# Values estimated by a neural network (not calculations)

We ran ML-HSE06+SOC on the Si0.4375Ge0.5625/Si0.5Ge0.5 heterojunction, pseudomorphic on Si0.625Ge0.375(001) (remark: this method failed a lab check) and found that its valence band discontinuity ΔEv (positive if higher in Si0.4375Ge0.5625) is 0.08 eV. We ran ML-r2SCAN on C16H24MgN2O8 (312) (space group P-1) and found that its IP is 5.70 eV. When the lithium vacancy (V_Li) in K2LiAgTe2 (potassium lithium silver telluride) (space group Ibam) (defect formation energy minimized over growth conditions) is calculated with ML-r²SCAN+rVV10 with HSE06 band edges (remark: further charges may be stable), the defect formation energy with EF halfway between the VBM and CBM is -0.22 eV. We ran ML-r2SCAN on the (105) surface of Ba2MnZn2As2O2 (space group I4/mmm) and found that its γ_surf is 0.67 J/m². We ran ML-r²SCAN+rVV10 with HSE06 band edges on the Ta3N5(011) (pseudobrookite type)/Ga(010) interface and found that its n-SBH is 0.07 eV. We ran ML-r²SCAN+U on the (001) facet of Sr3Ga2Sb4 (strontium gallium antimonide) (space group C2/c) and found that its γ_surf is 0.50 J/m². When Ca2Zn6Al intermetallic (space group P-3m1) is calculated with ML-r2SCAN, the free-carrier plasma frequency is 5.38 eV. We ran ML-r²SCAN+U+rVV10 on CrHSr2O7·7H2O (space group P-1) and found that its effective mass of holes is 24.6 m_e. When the Al0.875Ga0.125As0.625P0.375/ZnS0.25Se0.75 heterojunction, pseudomorphic on GaAs(001) is calculated with ML-HSE06+SOC (remark: this method failed a lab check), the valence band discontinuity ΔEv (positive if higher in Al0.875Ga0.125As0.625P0.375) is 0.48 eV. When the (211) surface of Hf2TiIn (space group P4/mmm) is calculated with ML-r²SCAN+rVV10, the work function φ is 3.92 eV. We ran ML-HSE06 on Sm2SnO5 (samarium tin oxide) (space group Pnma) (remark: 4f levels left out) and found that its estimated E_gap is 4.38 eV. We ran ML-HSE06 on Sr5O2(PO3)(PO4) (space group P21) and found that its estimated E_gap is 3.95 eV. We ran ML-r²SCAN+rVV10 on magnesium silicon arsenide (MgSiAs2) (space group I-42d) and found that its shear modulus G is 31.8 GPa. We ran ML-r2SCAN on CaAl2HfO6 (calcium aluminum hafnium oxide) (space group Pmc21) and found that its bulk modulus K is 211 GPa. When C5H4CdN2O5 (space group P21/c) is calculated with ML-r²SCAN+rVV10, the electron effective mass m* is 8.4 m_e. When CoScCrO4 (cobalt scandium chromium oxide) (space group Imma) is calculated with ML-r2SCAN, the average LTC at 300 K excluding isotope scattering, from r2SCAN Boltzmann transport calculations is 21.7 W/(m·K).